Surrogate-model predictions

## hexagonal SrAg5(11-21)/orthorhombic yttrium monosilicide (001)
estimated r2SCAN+rVV10 results
work of separation: 1.75 J/m2

## cubic cobalt disilicide (111)/cubic praseodymium hexaboride (111)
estimated r2SCAN+rVV10 results
work of separation: 1.98 J/m2

## Pnnm FeP2(101) on Pm-3m SrMnO3(100)
estimated r2SCAN+rVV10 results
work of separation: 2.89 J/m2

## hexagonal Hf5Ge3(10-10)/cubic zinc sulfide (100)
estimated r2SCAN+rVV10 results
remark: this method failed a lab check: work of separation
work of separation: 2.39 J/m2